- film of Ca2ZnN2(001) (I4/mmm) on La2Hf2O7(110) (Fd-3m): ML-r2SCAN+rVV10 with HSE06 band edges valence band offset ΔEv (positive if lower in La2Hf2O7) 3.22 eV
- Eu on AlAs(110): ML-r2SCAN interfacial energy γ -2.12 J/m^2
- Fm-3m TiN(100) on R-3m PtTe(0001): ML-r2SCAN+rVV10 (remark: this method failed a lab check) ideal work of separation 0.93 J/m^2
- film of Pt(100) (Fm-3m) on AgGaSe2(101) (I-42d): ML-r2SCAN+rVV10 with HSE06 band edges (remark: this method failed a lab check) n-type barrier height 0.54 eV
- amorphous SiO2–CdV interface: ML-r2SCAN (remark: a learned potential made the glass; this method failed a lab check) effective work function of the metal on the dielectric 3.82 eV
- a-Ge0.08As0.29Se0.63: ML-r2SCAN (remark: a learned potential made the glass) εs 9.9
- Hf9Rh2C6 [#164]: ML-r2SCAN B0 189 GPa
- NiTiMoO6 [#14], neutral O vacancy (V_{O}), O-rich: ML-r2SCAN formation enthalpy 3.95 eV
- a-Ta0.59W0.23Sn0.18O2.525: ML-r2SCAN+rVV10 (remark: a learned potential made the glass) Young's modulus 74 GPa
- Y3Mo6C8(0001) surface [#162]: ML-RPBE ΔE_H (RPBE) -0.80 eV
- Eu3GdV4O16 [#21], O_Gd–Gd_O double antisite, charge: 0: ML-r2SCAN E_f (close antisite pair) 8.43 eV
- GaSb/Al0.8125Ga0.1875Sb on GaAs0.375Sb0.625(001): ML-HSE06 with spin–orbit coupling (remark: this method failed a lab check) conduction band offset ΔEc (positive if lower in GaSb) 0.02 eV
- K2Pb2Te3 [#199], Te vacancy hopping, ion charge: 2, path: the easiest: ML-r2SCAN+rVV10 on a learned potential's paths migration energy 0.68 eV
- Al [P63/mmc], dilute Ca solute: ML-r2SCAN enthalpy of dissolution of the solute from its elemental form 0.15 eV
- Li8YBi7Se16 [#14]: ML-r2SCAN estimated band gap 1.59 eV
- La3PN2 [#59]: ML-r2SCAN (remark: without LO-TO splitting) maximum zone-center phonon frequency (no LO-TO splitting) 485 1/cm
- L21 Co2TaSi: ML-r2SCAN ħω_p 3.45 eV
- Zr6Ta2C7 [#225]: ML-r2SCAN room-temperature resistivity 25.5 micro-ohm cm
- film of MnF2(100) (P42/mnm) on TaON(111) (P21/c): ML-r2SCAN+rVV10 with HSE06 band edges valence band offset ΔEv (positive if lower in TaON) -0.16 eV
- TmPO4 [Pna21]: ML-PBEsol rigidity modulus 67 GPa
- LaScTi2Pd2S7(100) surface [#51]: ML-RPBE E_ads of CO (RPBE) -0.78 eV
- a-La0.38Al0.37Si0.13Ta0.12O1.685: ML-r2SCAN (remark: a learned potential made the glass) formation energy per atom (ΔEf) -3.36 eV/atom
- CaTe2 [#58]: ML-r2SCAN rigidity modulus 14.2 GPa
- RbGa4N4 [#14]: ML-r2SCAN+rVV10 estimated band gap 1.07 eV